Properties predicted by machine learning for materials that may not exist (not first-principles results)

At the ML-r²SCAN with HSE06's shift level, amorphous sodium-arsenic-selenium (27 at.% Na, 10 at.% As and 63 at.% Se) (remark: a learned potential made the glass; this method failed a lab check) shows an estimated optical band gap E_g from the Tauc plot of 1.6 eV. According to ML-RPBE, the (20-1) face of monoclinic Y2NiSi2 in C2/m has a DFT (RPBE) adsorption energy for H* of -0.3 eV. According to ML-r²SCAN+rVV10 with HSE06 band edges, the Li_Mg defect in trigonal Mg2TeSe in P3m1 (remark: further charges may be stable) has a charge-state transition level (0/−1) referenced to the VBM of 0.6 eV. At the ML model of a dielectric-dependent hybrid + spin-orbit coupling level, the junction between LaScO3 and NaTaxNb1−xO3 (x = 0.25) (substrate: PbSnO3(001)) (remark: this method failed a lab check) shows a valence band discontinuity ΔE_v (positive if higher in LaScO3) of -0.3 eV. At the ML-r2SCAN level, cubic DyHf15C16 in Im-3m shows a plasma frequency of 3.9 eV. According to ML-r²SCAN+rVV10 with HSE06 band edges, monolayer MoSSe (S side down) on PtTe (remark: this method failed a lab check) has a Φ_Bn of 0.6 eV. At the ML-r2SCAN level, orthorhombic IrPtSnSiSb in Pnma shows an orientation-averaged linear expansion coefficient α(300 K) of 9 ppm/°C. At the ML-r²SCAN+rVV10 with HSE06 band edges level, C2/m Nb6C5(11-1) on R-3c CaCO3(0001) (remark: this method failed a lab check) shows a Φ_Bn of 2.8 eV. At the ML-r2SCAN level, monoclinic Cs2CaZrS4 in C2/c shows a rigidity modulus of 14 GPa. According to ML-r²SCAN+rVV10, monoclinic PoSeO in P2_1/m has an E_form of -0.6 eV/atom. At the ML-r2SCAN level, a-Al2O3 covered by Rh3Hf (remark: a learned potential made the glass) shows an unrelaxed W_sep of 2.0 J m⁻². According to ML-HSE06, rhombohedral K4I3Cl in R3c has a high-frequency dielectric constant of 2.6.